Surrogate-model predictions

[ML-DFT-HSE06] BN (space group F-43m), Be on B's site next to W on B's site (remark: shallow levels aren't counted): transition level above valence band (-1/-2) = 5.72 eV
[estimated DFT-HSE06] InGaZnO4 (indium gallium zinc oxide) (space group P2/m), defect pair of an As atom occupying an In lattice site and Fe in an interstitial position, ordered mixed crystal (remark: shallow levels aren't counted): transition level above valence band (+5/+4) = 0.33 eV
[ML-predicted DFT-HSE06] antiferrodistortive strontium titanium trioxide, defect pair of a Ga atom occupying an O lattice site and an Y atom occupying a Sr lattice site (remark: shallow levels aren't counted): transition level above valence band (+6/+4) = 1.74 eV
[ML-predicted DFT-HSE06] β-gallium sesquioxide, defect pair of a Te atom occupying an O lattice site and Fe in an interstitial position (remark: shallow levels aren't counted): transition level above valence band (+6/+4) = 0.46 eV
[ML-predicted DFT-HSE06] rocksalt magnesium monoxide, defect pair of a Cd atom occupying a Mg lattice site and a Cl atom occupying an O lattice site (remark: shallow levels aren't counted): transition level above valence band (+2/+1) = 0.46 eV
[estimated DFT-HSE06] diamond cubic elemental silicon, defect pair of a substitutional P atom and Cu in an interstitial position (remark: shallow levels aren't counted): transition level above valence band (+1/0) = 0.74 eV
[ML-predicted DFT-HSE06] cubic diindium trioxide, defect pair of a Be atom occupying an In lattice site and a Fe atom occupying an In lattice site (remark: shallow levels aren't counted): transition level above valence band (+1/0) = 0.92 eV
[ML-estimated DFT-HSE06] rutile germanium(IV) oxide, defect pair of an Y atom occupying a Ge lattice site and Cl in an interstitial position (remark: shallow levels aren't counted): transition level above valence band (+2/+1) = 0.3 eV
[estimated DFT-HSE06] bixbyite scandium sesquioxide, defect pair of a Cl atom occupying an O lattice site and H in an interstitial position (remark: shallow levels aren't counted): transition level above valence band (-1/-2) = 5.61 eV
[ML-estimated DFT-HSE06] 4H-carborundum, defect pair of a C self-interstitial and Cr in an interstitial position (remark: shallow levels aren't counted): transition level above valence band (+1/0) = 1.63 eV
[ML-predicted DFT-HSE06] monoclinic zirconium(IV) oxide, defect pair of a Cl atom occupying an O lattice site and a Te atom occupying an O lattice site (remark: shallow levels aren't counted): transition level above valence band (+5/+3) = 1.04 eV
[estimated DFT-HSE06] alpha-quartz silicon(IV) oxide (space group P3_221), defect pair of Cu in an interstitial position and F in an interstitial position (remark: shallow levels aren't counted): transition level above valence band (+1/0) = 2.53 eV
[ML-DFT-HSE06] anatase (titanium(IV) oxide), defect pair of a Ca atom occupying a Ti lattice site and an Y atom occupying a Ti lattice site (remark: shallow levels aren't counted): transition level above valence band (-1/-3) = 1.4 eV
[ML-DFT-HSE06] zincblende cadmium(II) telluride (space group F-43m), defect pair of a Cd monovacancy and O in an interstitial position (remark: shallow levels aren't counted): transition level above valence band (+1/0) = 0.12 eV
[estimated DFT-HSE06] beta-trisilicon tetranitride, defect pair of a Te atom occupying a N lattice site and O in an interstitial position (remark: shallow levels aren't counted): transition level above valence band (0/-1) = 2.2 eV
[ML-estimated DFT-HSE06] o-hafnium(IV) oxide (space group Pca2_1), defect pair of a Sc atom occupying a Hf lattice site and a Te atom occupying an O lattice site (remark: shallow levels aren't counted): transition level above valence band (+5/+3) = 1 eV
[estimated DFT-HSE06] ordered Hf0.5Zr0.5O2 (space group Pc), defect pair of an Al atom occupying a Hf lattice site and a W atom occupying a Hf lattice site, ordered mixed crystal (remark: shallow levels aren't counted): transition level above valence band (+3/+2) = 0.27 eV
[ML-predicted DFT-HSE06] fluorite calcium difluoride, defect pair of a Li atom occupying a Ca lattice site and a Nb atom occupying a Ca lattice site (remark: shallow levels aren't counted): transition level above valence band (-1/-2) = 8.92 eV
[estimated DFT-HSE06] Si2N2O (disilicon dinitride oxide) (space group Cmc2_1), defect pair of a Sc atom occupying a Si lattice site and F in an interstitial position (remark: shallow levels aren't counted): transition level above valence band (0/-1) = 1.45 eV
[estimated DFT-HSE06] wurtzite AlN (space group P63mc), Mn on Al's site next to interstitial K (remark: shallow levels aren't counted): transition level above valence band (+1/0) = 1.77 eV
[ML-predicted DFT-HSE06] sapphire (aluminum(III) oxide), defect pair of a Mn atom occupying an Al lattice site and an O monovacancy (remark: shallow levels aren't counted): transition level above valence band (-2/-3) = 8.1 eV
[surrogate DFT-HSE06] cuprite (red copper oxide), defect pair of Co in an interstitial position and H in an interstitial position (remark: shallow levels aren't counted): transition level above valence band (+1/0) = 1.27 eV
[ML-DFT-HSE06] cubic diamond (carbon), defect pair of a substitutional Al atom and Cl in an interstitial position (remark: shallow levels aren't counted): transition level above valence band (+1/0) = 0.53 eV
[estimated DFT-HSE06] zincblende Si0.5Ge0.5 (space group F-43m), defect pair of a F atom occupying a Si lattice site and a S atom occupying a Si lattice site, ordered mixed crystal (remark: shallow levels aren't counted): transition level above valence band (0/-1) = 0.91 eV
[estimated DFT-HSE06] 2H-moly disulfide (space group P6_3/mmc), defect pair of a F atom occupying a S lattice site and N in an interstitial position (remark: shallow levels aren't counted): transition level above valence band (+1/0) = 0.03 eV
[ML-DFT-HSE06] 2H-tungsten(IV) sulfide, defect pair of a Mg atom occupying a W lattice site and Fe in an interstitial position (remark: shallow levels aren't counted): transition level above valence band (+1/0) = 0.11 eV
[ML-predicted DFT-HSE06] CuAu-type In0.5Ga0.5As, defect pair of a Ca atom occupying a Ga lattice site and antisite Ga on the As sublattice, ordered mixed crystal (remark: shallow levels aren't counted): transition level above valence band (+1/0) = 0.13 eV
[ML-estimated DFT-HSE06] cubic yttrium sesquioxide (space group Ia-3), defect pair of a Ca atom occupying an Y lattice site and Li in an interstitial position (remark: shallow levels aren't counted): transition level above valence band (+1/0) = 0.36 eV
[ML-estimated DFT-HSE06] zincblende gallium monophosphide, defect pair of a Ge atom occupying a Ga lattice site and an O atom occupying a P lattice site (remark: shallow levels aren't counted): transition level above valence band (+2/0) = 0.62 eV
[ML-predicted DFT-HSE06] wurtzite beryllium monoxide, defect pair of a Cd atom occupying a Be lattice site and a Mg atom occupying a Be lattice site (remark: shallow levels aren't counted): transition level above valence band (0/-2) = 8.27 eV
[surrogate DFT-HSE06] wurtzite ZnO (space group P63mc), Si on Zn's site next to interstitial Cr (remark: shallow levels aren't counted): transition level above valence band (+4/+3) = 0.73 eV
[ML-DFT-HSE06] hafnon (hafnium(IV) silicate), defect pair of a C atom occupying an O lattice site and an Y atom occupying a Hf lattice site (remark: shallow levels aren't counted): transition level above valence band (-2/-3) = 4.42 eV